Predictions of a model fitted to DFT:

compound & space group & functional & estimated E$_{g}$ [eV] \\
\hline
Cu$_{5}$Cd$_{8}$Cs$_{3}$O$_{13}$ & I4$_{1}$/acd, tetragonal & ML-HSE06 & 1.8 \\
GaPd$_{6}$O$_{8}$ & Fm$\bar{3}$m, cubic & ML-HSE06 & 0.0 \\
NiMgHf$_{3}$Eu$_{2}$O$_{10}$ & Fmm2, orthorhombic & ML-HSE06 & 1.9 \\
AgO$_{3}$F$_{2}$ & P2$_{1}$/c, monoclinic & ML-HSE06 & 2.0 \\